Surrogate-model predictions

* diamond (C), substitutional Sb impurity complexed with a vanadium interstitial defect: estimated HSE (remark: shallow levels aren't counted) (+3/+2) triple donor level above the valence band 0.92 eV
* θ-Al₂O₃, Cᵢ–Naᵢ: estimated HSE (remark: shallow levels aren't counted) (+1/0) donor level above the valence band 4.09 eV